Neural-network predictions for known or invented materials

crystal & symmetry & functional & electron mass (along c) [m_e] \\
\hline
Tl₂ReBr₅F & I4mm & ML-r2SCAN+rVV10 & 4.0 \\
Cs₃LuP₂ & P-31m & ML-r2SCAN+rVV10 & 0.41 \\
Fr₃KCl₄ & Cmmm & ML-r2SCAN+rVV10 & 0.38 \\
TlAlHfS4 & Imma & ML-r2SCAN & 1.21 \\
LiScSe₂ & P-3m1 & ML-r2SCAN+rVV10 & 0.89 \\
K₃NbTe₄ & P2/m & ML-r2SCAN+rVV10 & 1.04 \\
RaCaAgBi₃O₈ & R3m & ML-r2SCAN & 1.08 \\
Cs₂SrEuTe₂ & C2 & ML-r2SCAN+rVV10 & 0.53 \\
K2RuI2Br4 & I4/mmm & ML-r2SCAN+rVV10 & 3.5 \\
KRb2Cr3Ag3O12 & P31c & ML-r2SCAN & 16.1 \\
Ca3SnS4 & Pmmm & ML-r2SCAN+rVV10 & 1.40 \\
K₂Cd(WO₃)₂ & R-3m & ML-r2SCAN & 3.4 \\
BaRaF6 & P312 & ML-r2SCAN & 10.3 \\
Ag₂BO₂(OH) & Pnma & ML-r2SCAN & 0.73 \\
ordered Ba₀.₅Ca₀.₅MgO₂ & Cmmm & ML-r2SCAN & 0.70 \\
CsCaI2Cl & P4/mmm & ML-r2SCAN+rVV10 & 0.63 \\
HgAuF₆ & P312 & ML-r2SCAN & 1.91 \\
Ga4Sb3P & Pmm2 & ML-r2SCAN+rVV10 & 0.081 \\
AcPuN₂Cl & P2₁/m & ML-r2SCAN & 8.9 \\
Sr₂Nb₂O₇ (strontium pyroniobate) & Imma & ML-r2SCAN & 1.15 \\
K₂Ga₂O(AlO₃)₂ & P321 & ML-r2SCAN & 0.43 \\
La3ScMnC2S3 & P21 & ML-r2SCAN & 1.11 \\
MgInPO4 & Pna21 & ML-r2SCAN & 0.76 \\
GaCrO₃ & R-3 & ML-r2SCAN+U & 2.57 \\
Mg₂As₂O₇·2H₂O & P2₁/c & ML-r2SCAN & 0.48 \\
ThP2S6 & R3 & ML-r2SCAN+rVV10 & 5.2 \\
Hf(CO₃)₂ (hafnium carbonate) & I-42d & ML-r2SCAN+rVV10 & 3.0 \\
La₃NbO₇ & P-1 & ML-r2SCAN & 2.15 \\
MgZn₂P₂ & P-4m2 & ML-r2SCAN & 0.52 \\
K₂MgO₂ & Ibam & ML-r2SCAN & 0.41 \\
CaBi(BF₄)F₆ & R3m & ML-r2SCAN & 1.28 \\
CH₄CGa₃ & P-42₁m & ML-r2SCAN+rVV10 & 0.89 \\